Q: What does ML-r²SCAN+rVV10 give for CuZn(110) in contact with scheelite-structured HfGeO$_{4}$(001)?
A: The interlayer distance at the interface is 2.15 Å.

Q: What does ML-r²SCAN+rVV10 give for Pb(001) in contact with Hf-terminated orthorhombic perovskite-structured SrHfO$_{3}$(010)?
A: The interlayer distance at the interface is 2.64 Å.

Task: estimate the ML-r²SCAN+rVV10 result for Al$_{3}$Sc(111) in contact with B-terminated aluminium diboride-structured ScB$_{2}$(11$\bar{2}$1).
Answer: interlayer distance at the interface 1.58 Å

Q: What does ML-r²SCAN+rVV10 give for Al(111) in contact with ThH2-structured Pt$_{2}$Si(112)?
A: The interlayer distance at the interface is 2.04 Å.

Q: What does ML-r²SCAN+rVV10 give for Nb(110) in contact with fluorite-structured NiSi$_{2}$(111)?
A: The interlayer distance at the interface is 1.94 Å.

Q: What does ML-r²SCAN+rVV10 give for Hf(0001) in contact with δ-MoN-structured MoN(0001)?
A: The interlayer distance at the interface is 1.08 Å.

Q: What does ML-r²SCAN+rVV10 give for Tl(0001) in contact with VSi-terminated A15-structured V$_{3}$Si(001)?
A: The interlayer distance at the interface is 2.19 Å.

Task: estimate the ML-r²SCAN+rVV10 result for Co(0001) in contact with B-type pentoxide-structured Ta$_{2}$O$_{5}$(100).
Answer: interlayer distance at the interface 1.78 Å